{"formula": "MgAl2TeSeS2", "sg": "R3m, no. 160", "case": "neutral vacant S site, sulfur-rich environment", "xc": "ML-r2SCAN+rVV10", "E_f [eV]": 3.82}
{"formula": "NH4RbBr2", "sg": "I41/amd, no. 141", "xc": "ML-r²SCAN", "static dielectric constant": 6.7}
{"formula": "Bi2OSe2 in bilayer form", "xc": "ML-r2SCAN+rVV10", "remark": "this method failed a lab check", "work of separation [J m⁻²]": 0.317}
{"formula": "La6I8Br4O3", "sg": "P-1, no. 2", "case": "(210) surface plane", "xc": "ML-r2SCAN+rVV10", "surface energy [J m⁻²]": 0.26}